Neural-network predictions for known or invented materials:

an amorphous SiO$_{2}$–HfO$_{2}$ dielectric stack incorporating a layer of Mg–Ta–O with cation fractions of 50% Mg and 50% Ta was studied in ML-r2SCAN (remark: a learned potential made the glass; this method failed a lab check; the HfO2 is largely crystalline), where its shift in threshold voltage equals -0.16 V.